1. Li2CeS3 (No. 15), (11-1) surface, from the bulk band edges: ML-DFT-r2SCAN ionization energy 5.9 eV
2. Ag2Zr4O9 (No. 12), oxygen vacancy defect (Vac_O): ML-DD-RSH-CAM (remark: further charges may be stable) transition level above valence band (0/-1) 3.9 eV
3. InSn3O6 (No. 162): ML-DFT-r2SCAN estimated band gap 0.7 eV
4. Ta3PtB (Imma), (101) surface: ML-DFT-r2SCAN work function 4.4 eV
5. Sc3W2Sb3 (No. 193), (10-10) surface: ML-DFT-r2SCAN work function 4.1 eV
6. Ag(001) on TiC(110) (rock salt structure): ML-r2SCAN+rVV10 (remark: this method failed a lab check) work of separation 2.4 J/m²
7. amorphous Sc2Ti2O7/InGaAs2 insulator-semiconductor interface: ML-r2SCAN with hybrid band edges (remark: a learned potential made the glass; this method failed a lab check) electron barrier 1.9 eV
8. dizirconium silicide/gallium arsenide (110) interface: ML-DFT-r2SCAN interface energy 0.4 J/m²
9. C4H3KN2O2S (No. 13), (110) surface: ML-DFT-r2SCAN ionization energy 5.3 eV
10. SrSe3 (P-421m), (111) surface: ML-r2SCAN+rVV10 ionization energy 5.1 eV
11. Ca3ScHf2Rh6 (No. 12): ML-DFT-r2SCAN plasma frequency 4.2 eV
12. KMg(B2O4)2·2H2O (No. 12): ML-r2SCAN+U (remark: without LO-TO splitting) highest zone-center phonon 3666 cm⁻¹
13. V (No. 229), dilute Hf impurity: ML-DFT-r2SCAN heat of solution from its element 0.9 eV
14. BaLaFe2Zn2 (No. 2): ML-DFT-r2SCAN bulk modulus 40 GPa
15. A15 Nb, dilute Ru impurity: ML-DFT-r2SCAN heat of solution from its element -1.1 eV
16. amorphous zirconia/Zr3Nb interface: ML-DFT-r2SCAN (remark: a learned potential made the glass; this method failed a lab check) effective work function 3.7 eV
17. non-crystalline silicon-tellurium-selenium (29 at.% Si, 53 at.% Te and 18 at.% Se): ML-r2SCAN+rVV10 (remark: a learned potential made the glass) Young's modulus 15 GPa
18. K2Au2SnS4 (No. 2), hafnium atom occupying a sulfur lattice site (Hf_S), in the growth regime where the defect forms most readily: ML-r2SCAN+rVV10 with HSE06 band edges (remark: further charges may be stable) formation energy with Fermi level in mid gap 5.4 eV
19. Ba3SnGe2O9 (P21/c): ML-DFT-r2SCAN mean linear thermal expansion at 300 K 10 ppm/K
20. non-crystalline Ta-Al-Si-O (cation ratio Ta:Al:Si = 47:29:24): ML-DFT-r2SCAN (remark: a learned potential made the glass) estimated gap with tail states 3.7 eV
21. GaSb0.5As0.5/Al0.5Ga0.5As0.375Sb0.625 heterojunction (substrate: InP(001)): ML-HSE06 + SOC (remark: this method failed a lab check) hole barrier from the first layer into the second 0.1 eV
22. Sb2Te2Se (No. 166): ML-DFT (LDA) bulk modulus 40 GPa
23. YSc5N6 (No. 12), neutral scandium vacancy defect (Vac_Sc), scandium chemical potential at its upper limit: ML-DFT-r2SCAN formation energy 9.0 eV
24. Ca2CuB3 (No. 191), (20-21) surface: ML-DFT-r2SCAN work function 2.8 eV
25. ML molybdenum diselenide on an indium (001) electrode: ML-r2SCAN+rVV10 with HSE06 band edges (remark: this method failed a lab check) electron barrier 0.5 eV
26. As-doped Ta at 800 K: ML-DFT-r2SCAN free energy of segregation to grain boundaries -1.4 eV
27. non-crystalline Si18.8Al9.4Y9.4O56.2N6.2: ML-r2SCAN+rVV10 (remark: a learned potential made the glass) density 3.4 g/cm³
28. Na3CeNp2N6 (C2/m): ML-DFT-r2SCAN shear modulus 49 GPa
29. Au2Bi/4H-SiC (0001) interface: ML-DFT-r2SCAN interface energy 1.3 J/m²
30. diyttrium carbide/SiGe (001) interface: ML-r2SCAN with HSE06 band edges (remark: this method failed a lab check) electron barrier 0.3 eV
31. Tl3LiMg4S6 (C2/m), (131) surface: ML-r2SCAN+rVV10 ionization energy 4.9 eV
32. Y3Hf2Sc3Cu4O12 (No. 166), oxygen vacancy defect (Vac_O): ML-DD-RSH-CAM (remark: further charges may be stable) transition level above valence band (+1/0) 1.2 eV